Approximate values from a learned model for real and hypothetical materials (not simulated directly):

| Compound | Theory | Remark | Young modulus [GPa] |
|---|---|---|---|
| a-Si0.36Se0.64 | ML-r2SCAN+rVV10 | a learned potential made the glass | 14 |